Machine-learning estimates, not calculations

estimated r²SCAN+rVV10 gives Y<sub>2</sub>BiO<sub>2</sub>(001) [I4/mmm]/SrMnO<sub>3</sub>(100) [Pm-3m] (remark: this method failed a lab check: work of separation) a work of separation of 4.29 J/m².
estimated r²SCAN+rVV10 gives Pm-3m ScAl3(110) on Fm-3m NaBr(110) (remark: this method failed a lab check: work of separation) a work of separation of 0.89 J/m².
estimated r²SCAN+rVV10 predicts that R-3m MgAl2Se4(0001) on Pm-3m SrTiO3(100) has a work of separation of 0.33 J/m².
estimated r²SCAN+rVV10 gives Zr<sub>9</sub>S<sub>2</sub>(001) [I4<sub>1</sub>/amd]/MoB(001) [I4<sub>1</sub>/amd] a work of separation of 4.1 J/m².